# Learned estimates of DFT results for real and hypothetical materials (not calculations)

Compound & Space group & System & Method & Result \\
\hline
Cs1 H3 O3 Rb2 & #11 & - & ML-DFT (r2SCAN) & Debye temperature of the mean phonon frequency 1201 K \\
Te6 U2 V1 & #166 & - & ML-r2SCAN+rVV10 & formation energy with spin-orbit coupling -0.8 eV/atom \\
potassium manganate(VII) & #14 & - & ML-r2SCAN shifted to the HSE06 gap & onset of direct absorption at 1 per μm 3.2 eV \\
Co2 O8 Ra5 & #139 & - & ML-DFT (r2SCAN) & zero point energy 41 meV/atom \\
Ir2 Li6 Nb1 & #12 & - & ML-DFT (r2SCAN) & mean interband ε2 from 800 to 2500 nm 26 \\
C2 Ca1 Co2 Lu1 & #115 & - & ML-DFT (r2SCAN) & net moment 0.00 μB/atom \\
Ca4Ta4Ge2Ir3C6 & C2/m & - & ML-DFT (r2SCAN) & elastic constant (C33) 211 GPa \\
Hf4VS3N2 & R-3m & - & ML-DFT (r2SCAN) & highest plasma frequency 3.7 eV \\
Cl1 F1 K6 O8 S2 & #225 & at T = 300 K & ML-DFT (r2SCAN) & median free path (heat carriers) 6 nm \\
Au1 Ga1 Sc1 Y1 & #99 & - & ML-DFT (r2SCAN) & daylight through a 10 nm film 27 % \\
Ba4 Ge1 Sc8 Se3 & #166 & - & ML-r2SCAN+rVV10 & elastic constant (C13) 25 GPa \\
Ag6 Cu1 F8 & #166 & - & ML-DFT (r2SCAN) & permittivity at 633 nm (ε1) 3 \\